Machine-learning estimates for materials that may not exist (not calculations)

Calculations on BaAl₃Ga₂ [No. 194] with ML-r²SCAN yield an interband ε2 (1.5 eV) of 32.9.
Calculations on TlCu₂O₂ [No. 74] with ML-r²SCAN yield an elastic constant (C33) of 82 GPa.
Calculations on NaLiCeSe₃ [No. 33] with ML-r²SCAN+rVV10 yield an estimated least direct gap slope with log volume of -0.33 eV.
Calculations on Cr₂UO₆ [No. 136] with ML-r²SCAN+U yield a volume of 11.4 Å³ per atom.